Surrogate-model predictions

formula & symmetry & case & theory & result \\
\hline
polar orthorhombic HfO2 & - & Sr on the Hf sublattice directly beside Al substituting for Hf & ML-HSE06 & binding energy (Fermi level at the host's own trapped hole's level) 0.6 eV \\
hexagonal BN & - & Al-on-B substitution and a single Ba atom replacing B on neighbouring sites & estimated HSE06 & complex binding energy with E_F at the conduction band's bottom -0.22 eV \\
beta-Ga2O3 & C2/m & Hf_Ga-Cl_i pair & ML-estimated HSE06 & binding energy of the neutral pair 1.45 eV \\
α-Al2O3 & - & Br at a site normally held by O as a nearest neighbour of a single Cu interstitial & ML-estimated HSE06 & binding energy for all-neutral constituents 2.46 eV \\
monoclinic ZrO2 & P21/c & nearest-neighbor pair of a N_O substitution and Be at a Zr site & surrogate HSE06 & energy released by the reaction Be_Zr(-1) + N_O(+2) → Be_Zr–N_O(+1) 3.5 eV \\
rutile TiO2 & - & Nb replacing a Ti atom beside a Cl_O substitution & ML-estimated HSE06 & binding energy (attraction positive) for Cl_O(+3) + Nb_Ti(+1) → Cl_O–Nb_Ti(+4) -0.2 eV \\
wurtzite AlN & P63mc & W substituting for Al beside Ca substituting for Al & ML-HSE06 & binding energy of the -2 complex -0.25 eV \\
rhombohedral LaAlO3 & R-3c & one Hf atom in place of a host La atom next to the Be_La substitutional defect & estimated HSE06 & binding energy (positive if they attract) (between neutral defects) 4.6 eV \\
zinc-blende BAs & - & strontium at a boron site paired with tellurium on the arsenic site & ML-HSE06 & fixed-charge binding energy for Sr_B(-1) + Te_As(+1) → Sr_B–Te_As(0) 0.71 eV \\
α-quartz GeO2 & P3121 & extra Mn atom between lattice sites as a nearest neighbour of N occupying one O site & surrogate HSE06 & binding energy (attraction positive) for N_O(0) + Mn_i(+2) → N_O–Mn_i(+2) 0.92 eV \\
zinc-blende AlAs & F-43m & vacancy of Al next to interstitial Fe & ML-HSE06 & binding energy (positive if they attract) (Fermi level at the valence band's top) 1.19 eV \\
2H-WSe2 & P63/mmc & P on Se's site next to Si on Se's site & ML-estimated HSE06 & energy lowering upon pairing, P_Se(0) + Si_Se(0) → P_Se–Si_Se(0) 0.51 eV \\
beta-Si3N4 & P63/m & O substituting for N next to Se substituting for N & ML-HSE06 & binding energy for all-neutral constituents 2.35 eV \\
In0.5Ga0.5As, with In and Ga in alternate (001) planes (the real alloy is mostly random) & - & one Mn atom in place of a host In atom immediately neighbouring Na on the Ga sublattice & ML-HSE06 & charge-neutral pair binding energy 0.34 eV \\
zinc-blende CdTe & - & Li atom at an interstitial site beside Na on the Cd site & estimated HSE06 & binding energy (positive if they attract) (Na_Cd(-1) + Li_i(+1) → Na_Cd–Li_i(0)) 0.46 eV \\
zinc-blende GaSb & - & substitutional N on the Sb site paired with one Al atom in place of a host Ga atom at nearest-neighbour distance & estimated HSE06 & binding energy associated with Al_Ga(0) + N_Sb(0) → Al_Ga–N_Sb(0) 0.31 eV \\
crystalline InGaZnO4, with Ga and Zn ordered in rows & - & As at an O site paired with Ti substituting for Ga & surrogate HSE06 & binding energy (positive if they attract) (As_O(+3) + Ti_Ga(+1) → As_O–Ti_Ga(+4)) -0.96 eV \\
4H-SiC & - & Ag_C-Cl_C complex & ML-HSE06 & binding energy (positive if they attract) (Ag_C(-1) + Cl_C(+3) → Ag_C–Cl_C(+2)) 1.86 eV \\
diamond & - & Cr_C-C_i complex & surrogate HSE06 & binding energy for Cr_C(0) + C_i(-1) → Cr_C–C_i(-1) 4.35 eV \\
zinc-blende GaAs & F-43m & one Sr atom in place of a host Ga atom as a nearest neighbour of Si on the Ga sublattice & estimated HSE06 & energy gain upon Si_Ga(+1) + Sr_Ga(-1) → Si_Ga–Sr_Ga(0) 0.45 eV \\
hexagonal GaN & - & Ag on Ga's site next to interstitial Li & ML-HSE06 & binding energy (positive if they attract) (Ag_Ga(-2) + Li_i(+1) → Ag_Ga–Li_i(-1)) 1.43 eV \\
Hf0.5Zr0.5O2 in hafnia's polar orthorhombic form, with Hf and Zr in alternate (001) planes & - & one Sr atom in place of a host Zr atom adjacent to the P-on-O substitution & surrogate HSE06 & binding energy (attraction positive) for P_O(+1) + Sr_Zr(-2) → P_O–Sr_Zr(-1) 0.83 eV \\
bixbyite Y2O3 & - & O_i defect adjacent to substitutional S on the O site & ML-predicted HSE06 & fixed-charge binding energy (q = +4) 2.8 eV \\
germanium & - & N on the Ge sublattice in the first coordination shell of C at an interstitial site & ML-estimated HSE06 & binding energy, neutral complex from neutral partners 2.71 eV \\